Calculated results with some random noise added

[approximate HSE06] alpha-Al2O3 (space group R-3c), substitutional Mg on the Al sublattice beside F substituting for O: 0/-2 charge-state transition energy above the VBM = 7.96 eV
[approximate HSE06] 3C-SiC, V_Si vacancy beside an Al_Si substitution (remark: Al_Si–v_Si(+1) can rearrange into a lower defect; Al_Si–v_Si(0) can rearrange into a lower defect; Al_Si–v_Si can rearrange into a lower defect): ε(+1/0) − E_V = 0.33 eV
[approximate HSE06] wurtzite AlN, single N vacancy and Mg on the Al sublattice side by side: +2/+1 charge-state transition energy above the VBM = 1.34 eV
[approximate HSE06] β-Si3N4, P on Si's site next to interstitial O: +1/0 thermodynamic level (from VBM) = 1.21 eV